Machine-learning estimates, not calculations

{"compound": "diamond cubic Si", "system": "Na_i–Si_i", "method": "ML-HSE06", "remark": "shallow levels aren't counted", "(0/-) level relative to the valence band maximum [eV]": 0.93}
{"compound": "ZnGaInO4", "space_group": "P2/m", "system": "Fe_Zn–Zr_Ga, an ordered alloy", "method": "estimated HSE06", "remark": "shallow levels aren't counted", "(2+/+) level relative to the valence band maximum [eV]": 1.76}